# ML estimates for possibly hypothetical materials (not simulated directly)

When RbVO3 [P21/c, monoclinic] is calculated with ML-r²SCAN, the direction-averaged phonon thermal conductivity of the isotopically pure crystal at 300 K from the Boltzmann transport equation with r2SCAN is 0.75 W/m-K.

We ran ML-r²SCAN+rVV10 on C3H10Br2N2O4 [P-1, triclinic] and found that its hole effective mass is 7.8 mₑ.

When InAlTeSe6 [P321, trigonal] is calculated with ML-r²SCAN+rVV10, the bulk modulus B_0 is 28.8 GPa.

When Ru2Sb [P4/n, tetragonal] is calculated with ML-r²SCAN, the predicted bandgap is 0.00 eV.

When P13H13CuN3O3 [R-3m, rhombohedral] is calculated with ML-r²SCAN+rVV10, the E_form is -0.36 eV atom⁻¹.

We ran ML-r²SCAN on the Au_Pd + Pd_Au antisite pair in Ni4PdAu [F-43m, cubic] (charge: 0) and found that its E_f (close antisite pair) is -0.05 eV.

We ran ML-r²SCAN on the (010) surface of MnPt3NiAl4 [Cmmm] and found that its work function φ is 4.80 eV.

When Y2Cu3O8 [C2/m, monoclinic] is calculated with ML-r²SCAN+U, the unscreened plasma frequency is 0.95 eV.

When the (112) surface of Sr2Sc3Si2NO9 [P-1] (from the bulk band edges) is calculated with ML-r²SCAN, the ionisation energy is 5.10 eV.

When monolayer PtTe2/As (0001) is calculated with ML-r²SCAN+rVV10 with HSE06 band edges (remark: this method failed a lab check), the barrier height Φ_Bn is 0.44 eV.

When an amorphous Ti0.9Sn0.1O2 gate dielectric on Ge7Sn is calculated with ML-r²SCAN with hybrid band edges (remark: a learned potential made the glass; this method failed a lab check), the band offset CBM(insulator) − CBM(semiconductor) is 1.47 eV.

When K2SeS4 [C2/m] is calculated with ML-r²SCAN+rVV10, the hole effective mass is 1.10 mₑ.

When Sn7Ge3 [P1, triclinic] is calculated with ML-r²SCAN, the predicted bandgap is 0.00 eV.

We ran ML-r²SCAN on Ra2SrCaO4 [P1, triclinic] and found that its E_form is -2.74 eV atom⁻¹.

We ran ML-r²SCAN on a film of RhIn on SiGe (110) and found that its specific interfacial energy is 0.18 J/m^2.

We ran ML-r²SCAN on BeIrRu4Rh [Pmm2] and found that its bulk modulus B_0 is 301 GPa.

We ran ML-r²SCAN+rVV10 with HSE06 band edges on the hexagonal WC (10-10)/cubic CsPbCl3 (100) interface (remark: this method failed a lab check) and found that its barrier height Φ_Bn is 1.72 eV.

When CsZnAs [P63/mmc, hexagonal] is calculated with ML-r²SCAN, the bulk modulus B_0 is 33.2 GPa.

We ran ML-r²SCAN+rVV10 on CuZn (110) on N-terminated Ta2N (0001) (ε-Fe2N type) (remark: this method failed a lab check) and found that its interface separation energy is 1.69 J/m^2.

We ran ML-r²SCAN on MgTi5Co6 [Immm, orthorhombic] and found that its predicted bandgap is 0.00 eV.

We ran ML-r²SCAN on La2Pd3Au2 [C2/m, monoclinic] and found that its predicted bandgap is 0.00 eV.

When Sc3Ir2Ga [P4/mmm, tetragonal] is calculated with ML-r²SCAN, the bulk modulus B_0 is 134 GPa.

When the Ge_Pt + Pt_Ge antisite pair in PdPtGe2 [Pmc21, orthorhombic] (charge: 0) is calculated with ML-r²SCAN, the E_f (close antisite pair) is 1.85 eV.

We ran ML-r²SCAN on a solid solution of arsenic in copper at a temperature of 500 K and found that its segregation free energy at grain boundaries (ΔF_seg) is -0.62 eV.

When a BePd3Ga2(10-11) slab [P-3m1, trigonal] is calculated with an ML model of the study of adsorption in HSE06 (starting from r²SCAN+rVV10's structures), the HSE06 adsorption energy of H is -0.19 eV.

We ran ML-GGA-PBEsol on Ba3Co3Sn2NbO14 [P321, trigonal] and found that its bulk modulus B_0 is 95 GPa.

We ran ML-r²SCAN on Li2Cr3Hf4Si3O24 [C2, monoclinic] and found that its electronic contribution to the dielectric constant is 3.73.

We ran ML-HSE on amorphous Y43Si38Ta19 oxide (remark: a learned potential made the glass) and found that its predicted bandgap energy with band tails included is 5.27 eV.

When the dilute limit of Sn doping in Zr [P63/mmc, hexagonal] is calculated with ML-r²SCAN, the enthalpy of dissolution of the solute from its elemental form is -1.29 eV.

When the dilute limit of Ba doping in Sb [Fm-3m, cubic] is calculated with ML-r²SCAN, the enthalpy of dissolution of the solute from its elemental form is -1.47 eV.

We ran ML-r²SCAN+rVV10 on Ge15H13NO5S [P-1, triclinic] and found that its average electron effective mass is 1.25 mₑ.

When the junction between Ca0.5Pb0.5Zr0.5Hf0.5O3 and K0.5Ag0.5NbO3 on a (001) LaInO3 substrate is calculated with an ML model of a dielectric-dependent hybrid + SOC (remark: this method failed a lab check), the band offset VBM(first layer) − VBM(second layer) is 0.47 eV.